GaCd2Zn6TmS11 (P2_1/c) (at a temperature of 300 K) was studied in ML-r²SCAN+rVV10, where its lattice thermal conductivity without isotope scattering equals 3.4 W/(m K).